Learned estimates of DFT results (not calculations).

When TiRe on Si(111), with segregated Be is calculated with ML-r2SCAN meta-GGA, the interfacial energy per unit area (γ_int) is 0.24 J/m2.